Crystal  Symmetry  Theory  Formation energy [eV per atom]
Al2Cu2SiSr  Cmmm, no. 65  ML-DFT-r2SCAN  -0.3
BaCs2S4Th  P2/m, no. 10  ML-r2SCAN+rVV10  -2.1
CdMgNa2P2  P3m1, no. 156  ML-DFT-r2SCAN  -0.6
W2Co2AlSb  Pmc21  ML-r2SCAN+rVV10  0.1